{"compound": "monoclinic Si2Te3Se", "space_group": "C2", "system": "point defect V_Te", "method": "ML-r2SCAN+rVV10 with HSE06 band edges", "remark": "further charges may be stable", "(0/1-) charge transition level above the VBM [eV]": 1.45}
{"compound": "cubic Ba4PbZr3O12", "space_group": "Im-3m", "system": "point defect Zr_Ba", "method": "ML-r2SCAN with HSE06 band edges", "remark": "further charges may be stable", "(0/1-) charge transition level above the VBM [eV]": 3.48}
{"compound": "monoclinic Y3BiO3", "space_group": "C2/m", "system": "point defect La_Y", "method": "ML-r2SCAN with HSE06 band edges", "remark": "further charges may be stable", "(0/1-) charge transition level above the VBM [eV]": 0.46}
{"compound": "AgMgAsO4", "space_group": "I-4", "system": "Cl on O's site", "method": "ML-HSE06", "remark": "further charges may be stable", "(0/1-) charge transition level above the VBM [eV]": 2.21}
{"compound": "rhombohedral MgTiO3", "space_group": "R3c", "system": "point defect H_i", "method": "ML-HSE06", "remark": "further charges may be stable", "(0/1-) charge transition level above the VBM [eV]": 4.83}
{"compound": "monoclinic Sr2VN3", "space_group": "C2/c", "system": "point defect H_i", "method": "ML-DD-RSH-CAM", "remark": "further charges may be stable", "(0/1-) charge transition level above the VBM [eV]": 2.59}
{"compound": "monoclinic YTaO4", "space_group": "P2/c", "system": "point defect F_O", "method": "ML-HSE06", "remark": "further charges may be stable", "(0/1-) charge transition level above the VBM [eV]": 5.13}
{"compound": "AgAlSeO", "space_group": "Cc", "system": "Se vacancy", "method": "ML-DD-RSH-CAM", "remark": "further charges may be stable", "(0/1-) charge transition level above the VBM [eV]": 2.57}
{"compound": "rhombohedral CuScO2", "space_group": "R-3m", "system": "point defect H_i", "method": "ML-HSE06", "remark": "further charges may be stable", "(0/1-) charge transition level above the VBM [eV]": 2.08}
{"compound": "triclinic InCuSiMoO8", "space_group": "P-1", "system": "point defect V_Cu", "method": "ML-HSE06", "remark": "further charges may be stable", "(0/1-) charge transition level above the VBM [eV]": 1.43}
{"compound": "triclinic CaAl2Si2O8", "space_group": "P-1", "system": "point defect Mg_Ca", "method": "ML-DD-RSH-CAM", "remark": "further charges may be stable", "(0/1-) charge transition level above the VBM [eV]": 7.94}
{"compound": "BiAl2Se4", "space_group": "P4/nnc", "system": "N on Se's site", "method": "ML-r2SCAN+rVV10 with HSE06 band edges", "remark": "further charges may be stable", "(0/1-) charge transition level above the VBM [eV]": 0.68}
{"compound": "Y2O2(O2)", "space_group": "C2/m", "system": "C on O's site", "method": "ML-HSE06", "remark": "further charges may be stable", "(0/1-) charge transition level above the VBM [eV]": 3.82}
{"compound": "hexagonal MoS2", "space_group": "P63/mmc", "system": "point defect Ni_Mo", "method": "ML-r2SCAN+rVV10 with HSE06 band edges", "remark": "further charges may be stable", "(0/1-) charge transition level above the VBM [eV]": 0.64}
{"compound": "rhombohedral Zn2TeSe", "space_group": "R3m", "system": "point defect Co_Zn", "method": "ML-r2SCAN+rVV10 with HSE06 band edges", "remark": "further charges may be stable", "(0/1-) charge transition level above the VBM [eV]": 1.32}
{"compound": "tetragonal PbZrO3", "space_group": "I4/m", "system": "point defect W_Zr", "method": "ML-r2SCAN with HSE06 band edges", "remark": "further charges may be stable", "(0/1-) charge transition level above the VBM [eV]": 3.51}
{"compound": "orthorhombic Sc2Se3", "space_group": "Fddd", "system": "point defect Sb_Se", "method": "ML-HSE06", "remark": "further charges may be stable", "(0/1-) charge transition level above the VBM [eV]": 0.65}
{"compound": "cubic BaTe", "space_group": "F-43m", "system": "point defect Li_Ba", "method": "ML-HSE06", "remark": "further charges may be stable", "(0/1-) charge transition level above the VBM [eV]": 0.77}
{"compound": "monoclinic MgCd2Te3", "space_group": "Cc", "system": "point defect Al_Mg", "method": "ML-r2SCAN+rVV10 with HSE06 band edges", "remark": "further charges may be stable", "(0/1-) charge transition level above the VBM [eV]": 2.22}
{"compound": "KBaPtBi", "space_group": "Ama2", "system": "Sn on Bi's site", "method": "ML-HSE06", "remark": "further charges may be stable", "(0/1-) charge transition level above the VBM [eV]": 0.45}
{"compound": "tetragonal CoCuSeF", "space_group": "P4/nmm", "system": "point defect Se_F", "method": "ML-r2SCAN with HSE06 band edges", "remark": "further charges may be stable", "(0/1-) charge transition level above the VBM [eV]": 0.45}
{"compound": "orthorhombic GaBr3", "space_group": "Pnma", "system": "point defect Ca_Ga", "method": "ML-r2SCAN+rVV10 with HSE06 band edges", "remark": "further charges may be stable", "(0/1-) charge transition level above the VBM [eV]": 1.62}
{"compound": "orthorhombic P2O5", "space_group": "P212121", "system": "point defect C_P", "method": "ML-r2SCAN with HSE06 band edges", "remark": "further charges may be stable", "(0/1-) charge transition level above the VBM [eV]": 2.44}
{"compound": "orthorhombic Cs3RbOCl2", "space_group": "Immm", "system": "point defect Al_Rb", "method": "ML-HSE06", "remark": "further charges may be stable", "(0/1-) charge transition level above the VBM [eV]": 2.59}
{"compound": "rhombohedral LiNbO2", "space_group": "R3m", "system": "point defect H_i", "method": "ML-HSE06", "remark": "further charges may be stable", "(0/1-) charge transition level above the VBM [eV]": 1.94}
{"compound": "YNbO4", "space_group": "C2/c", "system": "W on Nb's site", "method": "ML-r2SCAN with HSE06 band edges", "remark": "further charges may be stable", "(0/1-) charge transition level above the VBM [eV]": 4.70}
{"compound": "monoclinic ZnN2", "space_group": "P21/c", "system": "point defect C_N", "method": "ML-r2SCAN with HSE06 band edges", "remark": "further charges may be stable", "(0/1-) charge transition level above the VBM [eV]": 1.08}
{"compound": "trigonal Hf3SiO8", "space_group": "P3221", "system": "point defect V_O", "method": "ML-HSE06", "remark": "further charges may be stable", "(0/1-) charge transition level above the VBM [eV]": 5.69}
{"compound": "Sr2YTaO6", "space_group": "P21/c", "system": "W on Ta's site", "method": "ML-r2SCAN with HSE06 band edges", "remark": "further charges may be stable", "(0/1-) charge transition level above the VBM [eV]": 4.56}
{"compound": "chalcopyrite BeSnP2", "system": "point defect O_P", "method": "ML-HSE06", "remark": "further charges may be stable", "(0/1-) charge transition level above the VBM [eV]": 0.84}
{"compound": "Al2GeSiTe6", "space_group": "P1", "system": "Si vacancy", "method": "ML-DD-RSH-CAM", "remark": "further charges may be stable", "(0/1-) charge transition level above the VBM [eV]": 0.73}
{"compound": "CaZnSb4O8", "space_group": "P42/mbc", "system": "interstitial Sb", "method": "ML-HSE06", "remark": "further charges may be stable", "(0/1-) charge transition level above the VBM [eV]": 2.53}